Estimates, from a fitted model

Columns: ML-estimated average atomic volume [Å³]; ML-estimated Debye temperature [kelvin]; ML-estimated highest optical phonon frequency [wavenumbers]
Ca9F16I2O8 | 13.54 390 710
Ca2IN | 22.8 310 420
Eu5Ge13K6Ti5 | 25.3 230 290
NbNdTe3 | 27.7 190 220
Hf2NSc2Si2 | 16.47 430 550
Ge3IrSm | 18.94 290 270
Cd2Ni12P7 | 12.46 370 400
CeSn2C2 | 18.97 270 870
BaMnO9P2V | 12.94 420 1200
BaGe3O10Y2 | 14.42 400 880
AgKSe3Zr | 25.6 190 230
CaLa0.95Eu0.05Al3O7 | 12.98 530 900
H5CrN2C6ClO4 | 12.21 300 3100
Mg3NiSe4 | 20.4 290 280
Bi4Pr2Pt7 (#31) | 21.2 180 180
Bi5Ho2 | 29.4 140 120